Rough figures, taken from calculations and perturbed at random.

Note that the approximate HSE06 binding energy of the complex for neutral pair from neutral constituents (positive if bound) for a Sb_Sn-V_Sn pair in rutile SnO₂ (remark: the host may rearrange around Sb_Sn–v_Sn(0); Sb_Sn–v_Sn can rearrange into a lower defect; v_Sn(0) can rearrange into a lower defect; the host may rearrange around v_Sn(0); v_Sn can rearrange into a lower defect) is about 2.3 eV.
Approximate HSE06 | P on N's site next to S on N's site in wurtzite GaN (P63mc) | binding energy of the complex for neutral pair from neutral constituents (positive if bound) | about 0.08 eV
With approximate HSE06, the binding energy of the complex for neutral pair from neutral constituents (positive if bound) for a Si_Al-Y_Al pair in α-Al₂O₃ is about 0.81 eV.
Modelling B on C's site next to a vacancy of C in 3C-SiC (F-43m) with approximate HSE06, one finds that the binding energy of the complex for neutral pair from neutral constituents (positive if bound) is 2.18 eV.
Result for B on Si's site next to F on O's site in Si2N2O (Cmc21) (remark: the host may rearrange around F_O(0)), approximate HSE06 level, binding energy of the complex for neutral pair from neutral constituents (positive if bound): 6.92 eV.
The approximate HSE06 result for the binding energy of the complex for neutral pair from neutral constituents (positive if bound) of a B_Ga-Be_Ga pair in zinc blende GaAs is 0.19 eV.
For a Cd_Ga-Ge_Ga pair in wurtzite GaN, the approximate HSE06 binding energy of the complex for neutral pair from neutral constituents (positive if bound) is 2.63 eV.
Our approximate HSE06 estimate of the binding energy of the complex for neutral pair from neutral constituents (positive if bound) for a Si_La-Hᵢ pair in hexagonal La₂O₃ is about 3.0 eV.
Q: What is the approximate HSE06 binding energy of the complex for neutral pair from neutral constituents (positive if bound) for a Ta_Hf-Y_Hf pair in hafnium oxide (HfO₂) (Pca2₁)? A: 4.3 eV.
For reference, the approximate HSE06 binding energy of the complex for neutral pair from neutral constituents (positive if bound) for a La_Zr-Sc_Zr pair in monoclinic ZrO₂ (P2₁/c) (remark: the host may rearrange around La_Zr–Sc_Zr(0)) is about 1.13 eV.
Next is interstitial O next to interstitial O in monoclinic HfO2 (P21/c) (remark: O_i–O_i(0) is lower with its parts further apart), where approximate HSE06 puts the binding energy of the complex for neutral pair from neutral constituents (positive if bound) at 0.1 eV.
Question: For a Cl_O-F_O pair in β-Ga₂O₃, what is the binding energy of the complex for neutral pair from neutral constituents (positive if bound) in approximate HSE06? Answer: about -0.34 eV.
